Machine-learning estimates, not calculations

estimated HSE06 run on monoclinic HfO2, Al substituting for Hf in the first coordination shell of the Cr_i defect finished: binding energy of the neutral pair = 4.05 eV
surrogate HSE06 run on zinc-blende GaP, C atom occupying a Ga site next to an extra, interstitial O atom finished: binding energy (positive if they attract) (Fermi level at mid-gap) = 0.74 eV
surrogate HSE06 run on hexagonal GaN, substitutional Y on the Ga site and substitutional C on the Ga site on neighbouring sites finished: pair binding energy at total charge +1 = 0.6 eV
ML-HSE06 run on beta-Ga2O3 (space group C2/m), N_i defect adjacent to substitutional S on the O site finished: binding energy for S_O(+4) + N_i(+1) → S_O–N_i(+5) = -0.09 eV